CaAsO2F2 (#62)
functional: ML-r2SCAN+rVV10
estimated energy gap: 4.23 eV

In2LiK5H10S5N4(112) surface (#115)
functional: ML-r2SCAN+rVV10
E_surf: 0.39 J m-2

AgAsO2 (#5)
functional: ML-r2SCAN meta-GGA
remark: without LO-TO splitting
highest optical phonon frequency at Γ: 791 cm⁻¹

Ta2GaAsO9 (C2221)
functional: ML-r2SCANh
E_f: -2.38 eV per atom

Ruddlesden-Popper Hf2Sr3O7 (#36), vacancy on the O sublattice (V_{O})
functional: ML-HSE06 hybrid DFT
remark: further charges may be stable
(0/+) donor level above the valence band: 4.51 eV

Bi2Sb2S3Se3 (#160), calculated at 300 K
functional: ML-r2SCAN+rVV10
lattice thermal conductivity κl in the absence of isotopic disorder: 1.58 W/(m·K)

AlLiTe2(10-14) surface (#166)
functional: ML-r2SCAN+rVV10
valence band maximum below the vacuum level: 5.10 eV

LiInMo2O8 (R-3m)
functional: ML-r2SCAN meta-GGA
bulk modulus B0: 42.1 GPa

Sr3Li3BiSb2O12 (R-3c)
functional: ML-HSE06 hybrid DFT
high-frequency dielectric constant ε∞: 3.58

Fm-3m ZrB12(100) on C2/c MgGeO3(11-1)
functional: ML-r2SCAN+rVV10 with HSE06 band edges
remark: this method failed a lab check
electron injection barrier: 0.55 eV

Sc13N15(101) surface (#129)
functional: ML-r2SCAN meta-GGA
E_surf: 1.24 J m-2

amorphous Ge50S13Te29Se8
functional: ML-r2SCAN with HSE06's shift
remark: a learned potential made the glass; this method failed a lab check
estimated Tauc-plot optical bandgap: 0.49 eV

PbSe(011) surface (#63)
functional: ML-r2SCAN+rVV10
E_surf: 0.37 J m-2

SrLi2GeSe4(100) surface (#121)
functional: ML-r2SCAN+rVV10
valence band maximum below the vacuum level: 6.35 eV

LiSeH·H2O (C2/m)
functional: ML-HSE06 hybrid DFT
estimated energy gap: 4.63 eV

Mo5PtBa4O10F20 (#1)
functional: ML-r2SCAN meta-GGA
bulk modulus B0: 35.7 GPa